Machine-learning estimates, not calculations

We ran ML-predicted r2SCAN+rVV10 on the Zn(0001) (P63/mmc)/ScPdSb(110) (F-43m) interface (remark: this method failed a lab check: work of separation) and found that its work of separation is 1.5 J/m².
When Pm-3m TmMg(100) on Cmcm TiSi2(010) is calculated with ML-predicted r2SCAN+rVV10, the work of separation is 3.3 J/m².
We ran ML-predicted r2SCAN+rVV10 on the Nb3Te4(10-10) (P63/m)/Pd20Te7(11-20) (R-3) interface and found that its work of separation is 1.4 J/m².
When the interface between Al(111) and lithium niobate-type LiTaO3(10−10) is calculated with ML-predicted r2SCAN+rVV10 (remark: this method failed a lab check: a work of adhesion's change between two substrates), the work of separation is 1.1 J/m².
We ran ML-predicted r2SCAN+rVV10 on the LaTe(100) (Fm-3m)/Mg2SiO4(100) (Pnma) interface (remark: this method failed a lab check: work of separation) and found that its work of separation is 0.9 J/m².
We ran ML-predicted r2SCAN+rVV10 on Fm-3m Cu(100) on F-43m BeS(110) (remark: this method failed a lab check: work of separation) and found that its work of separation is 1 J/m².
When the TiSi2(001) (Fddd)/Co2MnSi(211) (Fm-3m) interface is calculated with ML-predicted r2SCAN+rVV10, the work of separation is 4.3 J/m².
We ran ML-predicted r2SCAN+rVV10 on the LuNiSb(110) (F-43m)/NaO(10-10) (P-62m) interface and found that its work of separation is 2.1 J/m².
We ran ML-predicted r2SCAN+rVV10 on the Ni3Sn4(20-1) (C2/m)/NdS(100) (Fm-3m) interface and found that its work of separation is 1.6 J/m².
When P21/m HfTe3(001) on P42/mnm MoO2(100) is calculated with ML-predicted r2SCAN+rVV10, the work of separation is 0.3 J/m².
We ran ML-predicted r2SCAN+rVV10 on the Co(0001) (P63/mmc)/TlCl(110) (Pm-3m) interface (remark: this method failed a lab check: work of separation) and found that its work of separation is 0.9 J/m².
When the Cu(111) (Fm-3m)/Li3P(10-10) (P63/mmc) interface is calculated with ML-predicted r2SCAN+rVV10 (remark: this method failed a lab check: work of separation), the work of separation is 1 J/m².
We ran ML-predicted r2SCAN+rVV10 on the ZrB12(100) (Fm-3m)/LaAlO3(01-12) (R-3c) interface (remark: this method failed a lab check: work of separation) and found that its work of separation is 2.4 J/m².
We ran ML-predicted r2SCAN+rVV10 on the interface between Re(0001) and paratellurite-type TeO2(101) (remark: this method failed a lab check: a work of adhesion's change between two substrates) and found that its work of separation is 1.6 J/m².
We ran ML-predicted r2SCAN+rVV10 on the LaSeF(0001) (P63/mmc)/As2Te3(001) (C2/m) interface and found that its work of separation is 0.4 J/m².
We ran ML-predicted r2SCAN+rVV10 on the CrO2(100) (P42/mnm)/Ni3C(10-14) (R-3c) interface and found that its work of separation is 2.5 J/m².
We ran ML-predicted r2SCAN+rVV10 on the CdSe(110) (F-43m)/SrBi2O4(100) (C2/m) interface and found that its work of separation is 0.4 J/m².
When the CsF(100) (Fm-3m)/PrOCl(001) (P4/nmm) interface is calculated with ML-predicted r2SCAN+rVV10, the work of separation is 0.3 J/m².
We ran ML-predicted r2SCAN+rVV10 on the CoAl(111) (Pm-3m)/PtTe2(0001) (P-3m1) interface and found that its work of separation is 2.7 J/m².
When Pm-3m Ba3SnO(100) on Pnma Ru4Si3(010) is calculated with ML-predicted r2SCAN+rVV10, the work of separation is 1.8 J/m².
When the La(0001) (P63/mmc)/TaN(10-10) (P-62m) interface is calculated with ML-predicted r2SCAN+rVV10, the work of separation is 3.4 J/m².
When Cmcm LaRh(111) on Fm-3m CsF(100) is calculated with ML-predicted r2SCAN+rVV10 (remark: this method failed a lab check: work of separation), the work of separation is 0.6 J/m².
We ran ML-predicted r2SCAN+rVV10 on the Ti2GaC(0001) (P63/mmc)/Ba3MgNb2O9(01-11) (P-3m1) interface (remark: this method failed a lab check: work of separation) and found that its work of separation is 2.8 J/m².
We ran ML-predicted r2SCAN+rVV10 on the interface between CuZn(110) and FeB-type TiSi(110) (remark: this method has passed no lab check, and failed one on pairs that react) and found that its work of separation is 2.5 J/m².